Approximate values from a learned model for known or invented materials

Mg9In2Bi (space group P4/mmm) / ML-r²SCAN / phonon free energy F$_{ph}$(200 K) 2 meV atom⁻¹
Cu$_2$ZnInSe$_4$ (space group I$\bar{4}$2m) / ML-r²SCAN / imaginary dielectric function ε$_2$ (interband only) at 0.75 eV 6
Sr$_3$O$_4$ (space group Pbam) / ML-r²SCAN / c$_V$(298 K) 0.47 J g⁻¹ K⁻¹
In3Al13S21 (space group Cm) / ML-r²SCAN / C11 58 GPa
Ca$_2$MgZn$_3$Cu$_6$ (space group Cmmm) / ML-r²SCAN / C44 30 GPa
Sc3K2RbF12 (space group R-3m) / ML-r²SCAN shifted to the HSE06 gap + SOC / RI at 589 nm (polarization ⊥ c) 1.4
ZnAl$_2$Ge (space group P4/mmm) / ML-r²SCAN / minimum unscreened ħω_p over polarizations 9.6 eV
K$_4$Li$_2$Ga$_3$Co$_2$C$_{12}$N$_9$(100) surface (space group P2$_1$/c) / ML-r²SCAN / predicted band gap at the surface 2.7 eV
C$_6$H$_{12}$N$_2$S$_2$ (space group P2$_1$/c) / ML-r²SCAN+rVV10 / phonon free energy F$_{ph}$(1000 K) 44 meV atom⁻¹
Rb$_3$Na$_2$UO$_6$ (space group C2/m) / ML-r²SCAN shifted to the HSE06 gap + SOC / Abbe number 26
C$_2$H$_2$AgClN$_2$Se$_2$ (space group P2$_1$2$_1$2$_1$) / ML-r²SCAN+rVV10 shifted to the HSE06 gap / Abbe number 12
La4ZrAs5 (space group I4) / ML-r²SCAN+rVV10 / cohesive energy including spin-orbit coupling 5.5 eV/atom
CaLa$_2$Te$_2$Se$_2$ (space group P2/m) / ML-r²SCAN+rVV10 / mean vibrational frequency 116 cm-1
Hg$_2$ZnTe$_3$ (space group Cc) / ML-r²SCANh / volume 33 Å^3/atom
YCuMgTe3 (space group P21/m) / ML-r²SCAN + SOC / spin-splitting energy ΔE (VB) 0.0 meV
AgMg2GaSe4 (space group I-42m) / ML-r²SCAN+rVV10 / minimum phonon thermal conductivity 0.52 W/m·K
amorphous Te44Ga29Hf27 oxide / ML-r²SCAN+rVV10 (remark: a learned potential made the glass) / average bond length d$_{avg}$ 1.99 Å
La$_2$Y$_2$TiCu$_5$Sn$_2$ (space group P4mm) / ML-r²SCAN / reflectivity (633 nm) 51 %
Cu$_2$Cd$_2$O$_5$ (space group I4$_1$/amd) / ML-r²SCAN / crystallographic density D$_x$ 6.4 g/cc
C$_4$H$_7$OAg (space group P$\bar{1}$) / ML-r²SCAN+rVV10 / gap to the next-higher conduction band 0.4 eV
HfNi$_4$Ir (space group F$\bar{4}$3m) / ML-r²SCAN / wavelength at the reflectance minimum 486 nm
Nb$_{16}$Cu$_{21}$Ag$_3$Sb$_{32}$ (space group P$\bar{4}$m2) / ML-r²SCAN / absolute DOS spin polarization at E$_F$ 2 %
Y$_2$Au$_3$NiGe$_4$ (space group P$\bar{4}$m2) / ML-r²SCAN / imaginary dielectric function ε$_2$ (interband only) at 3 eV 13
SrMoSbO$_6$ (space group P$\bar{3}$1c) / ML-HSE06 / electronic part of the polarisability (α$_{el}$) 15 Å³ per formula unit